{"formula": "ScIrCu2(110) slab", "sg": "Cmcm", "xc": "ML-r²SCAN", "surface energy [J/m2]": 1.66}
{"formula": "Co2ZrPb(100) slab", "sg": "Fm-3m", "xc": "ML-r²SCAN", "surface energy [J/m2]": 1.80}
{"formula": "Ca15CdGe16O48", "sg": "Cm", "case": "(010) surface", "xc": "ML-r²SCAN", "surface energy [J/m2]": 1.33}
{"formula": "Zr19C18O(01-12) slab", "sg": "R-3", "xc": "ML-r²SCAN", "surface energy [J/m2]": 1.73}